Estimated by a model fitted to DFT

- HfGe2(010) (Cmcm)/Sb2Se3(100) (Pnma) interface: ML-r²SCAN+rVV10 (remark: this method failed a lab check: work of separation) interfacial work of separation 1.19 J m-2
- Pd7Se4(010) (P21212)/Ti(10-11) (P63/mmc) interface: ML-r²SCAN+rVV10 interfacial work of separation 4.48 J m-2
- Y(0001) in contact with fluorite-structured SrF2(110): ML-r²SCAN+rVV10 (remark: this method failed a lab check: a work of adhesion's change between two substrates) interfacial work of separation 0.82 J m-2
- Ir(111) (Fm-3m)/NbB2(10-11) (P6/mmm) interface: ML-r²SCAN+rVV10 interfacial work of separation 4.17 J m-2
- LaMg3(100) (Fm-3m)/ZrB12(100) (Fm-3m) interface: ML-r²SCAN+rVV10 interfacial work of separation 3.22 J m-2
- Ir(110) (Fm-3m)/AlF3(10-14) (R-3c) interface: ML-r²SCAN+rVV10 (remark: this method failed a lab check: work of separation) interfacial work of separation 0.75 J m-2
- Mg(10-11) (P63/mmc)/SrO(100) (Fm-3m) interface: ML-r²SCAN+rVV10 (remark: this method failed a lab check: work of separation) interfacial work of separation 0.65 J m-2
- PrPt2(110) (Fd-3m)/MoP(0001) (P-6m2) interface: ML-r²SCAN+rVV10 interfacial work of separation 3.76 J m-2
- Ni5Ge3(110) (C2)/Tl(10-11) (P63/mmc) interface: ML-r²SCAN+rVV10 interfacial work of separation 1.69 J m-2
- Zr(0001) in contact with GeO2(100) (rutile type): ML-r²SCAN+rVV10 (remark: this method failed a lab check: a work of adhesion's change between two substrates) interfacial work of separation 5.59 J m-2
- Ti5Si3(0001) (P63/mcm)/Ir4Si5(100) (P21/m) interface: ML-r²SCAN+rVV10 interfacial work of separation 3.97 J m-2
- Tm2O3(110) (Ia-3)/Bi4Si3O12(110) (I-43d) interface: ML-r²SCAN+rVV10 interfacial work of separation 1.4 J m-2
- Pm-3m TbZn(110) on Pnma PdSi(111): ML-r²SCAN+rVV10 interfacial work of separation 2.82 J m-2
- AlF3(10-14) (R-3c)/Si2CN4(100) (Aea2) interface: ML-r²SCAN+rVV10 interfacial work of separation 1.22 J m-2
- Pd3B(001) (Pnma)/Ti2GaC(0001) (P63/mmc) interface: ML-r²SCAN+rVV10 interfacial work of separation 4.4 J m-2
- TaSb2(20-1) (C2/m)/Sr3V2O8(01-12) (R-3m) interface: ML-r²SCAN+rVV10 (remark: this method failed a lab check: work of separation) interfacial work of separation 0.59 J m-2
- Ba(110) in contact with scheelite-structured SrMoO4(112): ML-r²SCAN+rVV10 (remark: this method failed a lab check: a work of adhesion's change between two substrates) interfacial work of separation 0.98 J m-2
- R-3c TeO3(0001) on Fm-3m Xe(111): ML-r²SCAN+rVV10 interfacial work of separation 0.23 J m-2
- Pm-3m Pd3Sn(100) on P4/nmm BiOI(001): ML-r²SCAN+rVV10 (remark: this method failed a lab check: work of separation) interfacial work of separation 1.03 J m-2
- NbO(100) (Pm-3m)/YPtSb(100) (F-43m) interface: ML-r²SCAN+rVV10 (remark: this method failed a lab check: work of separation) interfacial work of separation 2.24 J m-2
- Ba3P14(010) (P21/c)/AgScO2(01-12) (R-3m) interface: ML-r²SCAN+rVV10 interfacial work of separation 0.7 J m-2
- ZrC(100) (Fm-3m)/Li2S(111) (Fm-3m) interface: ML-r²SCAN+rVV10 (remark: this method failed a lab check: work of separation) interfacial work of separation 0.85 J m-2
- Sc(0001) in contact with scheelite-structured CaMoO4(001): ML-r²SCAN+rVV10 (remark: this method failed a lab check: a work of adhesion's change between two substrates) interfacial work of separation 3.3 J m-2
- NdHg(100) (Pm-3m)/VB2(10-11) (P6/mmm) interface: ML-r²SCAN+rVV10 interfacial work of separation 2.88 J m-2